Surrogate-model predictions (not first-principles results)

Q: What does ML-r²SCAN+rVV10 give for Rb₂Be₂BiSb in P4mm?
A: The distance to the next valence band is 0.004 eV.

Task: estimate the ML-r²SCAN+rVV10 result for Ra2CuO2Br in C2/m.
Answer: distance to the next valence band 0.008 eV

Task: estimate the ML-r2SCAN result for CaSrTaN₃ in C2/c.
Answer: distance to the next valence band 0.106 eV

Q: What does ML-r2SCAN give for GeAs₂S₅ in P4₁2₁2?
A: The distance to the next valence band is 0.001 eV.

Task: estimate the ML-r²SCAN+rVV10 result for GaRhS₃ in P2₁/m.
Answer: distance to the next valence band 0.152 eV

Q: What does ML-r2SCAN give for Mg₄ZnCd₃F₁₆ in P1?
A: The distance to the next valence band is 0.018 eV.

Q: What does ML-r2SCAN give for Dy₂(SO₄)₃ in C2/c?
A: The distance to the next valence band is 0.002 eV.

Task: estimate the ML-r²SCAN+rVV10 result for CH6BeBr3P in Pc.
Answer: distance to the next valence band 0.001 eV

Q: What does ML-r²SCAN+rVV10 give for Ag2SeCl6 in R-3?
A: The distance to the next valence band is 0.005 eV.

Q: What does ML-r²SCAN+rVV10 give for C30H24Br6N4O8Zn2 in P-1?
A: The distance to the next valence band is 0.083 eV.

Q: What does ML-r²SCAN+rVV10 give for C₃₀H₈F₁₀Ba₄ in P1̄?
A: The distance to the next valence band is 0.582 eV.

Q: What does ML-r²SCAN+rVV10 give for Sr(PF6)2 in P-4m2?
A: The distance to the next valence band is 0.003 eV.